Ba4Te3Ag [I4/mmm] by ML-r2SCAN → Im ε_inter at ħω = 0.75 eV 3.73
Ca5Fe4 [C2/m] by ML-r2SCAN → Im ε_inter at ħω = 0.75 eV 30.4
Ca3Hf5Co4AgBi2Pt [Cmmm] by ML-r2SCAN → Im ε_inter at ħω = 0.75 eV 23.8
Sr2Ni2Te [P-6m2] by ML-r²SCAN+rVV10 → Im ε_inter at ħω = 0.75 eV 8.3
Ba2Zn6GaAl [C2/m] by ML-r2SCAN → Im ε_inter at ħω = 0.75 eV 50.2
Cd4Ni3 [P6/mmm] by ML-r2SCAN → Im ε_inter at ħω = 0.75 eV 39.4
Ca2YMg3Co2Ag4 [Cm] by ML-r2SCAN → Im ε_inter at ħω = 0.75 eV 56
La2Ir4AlCu3 [P-4m2] by ML-r2SCAN → Im ε_inter at ħω = 0.75 eV 42.6
Sc5Zr2 [Ibam] by ML-r2SCAN → Im ε_inter at ħω = 0.75 eV 43.0
SrScAu3 [Cmcm] by ML-r2SCAN → Im ε_inter at ħω = 0.75 eV 39.4
Ta5Ru6Al [Immm] by ML-r2SCAN → Im ε_inter at ħω = 0.75 eV 39.1
Y6RhAs2Se3 [C2/m] by ML-r2SCAN → Im ε_inter at ħω = 0.75 eV 24.9